Surrogate-model predictions for real and hypothetical materials (not calculations)

formula  symmetry  system  theory  remark  ionisation energy [eV]
Tb₂BaSe₄(100) slab  Pnma, no. 62  -  ML-DFT-r2SCAN  4f levels left out  4.61
C6H16GaNO  P21  (001) surface  ML-r2SCAN+rVV10  -  5.13
CaSb₂Se₂F₄(001) slab  I4/mmm, no. 139  -  ML-DFT-r2SCAN  -  5.76
SnPuO₄(010) slab  Cmmm, no. 65  -  ML-DFT-r2SCAN  -  6.26
hexagonal gadolinium indate(11-20) slab  -  -  ML-DFT-r2SCAN  -  5.80
Zn₃Te₂S(10-10) slab  P31m, no. 157  -  ML-DFT-r2SCAN  -  5.52
Sn₂Pt₂TaY(010) slab  Pmn2₁, no. 31  -  ML-DFT-r2SCAN  -  3.55
CuGaCd₄P₄Se₂(001) slab  P42₁2, no. 90  -  ML-r2SCAN+rVV10  -  5.05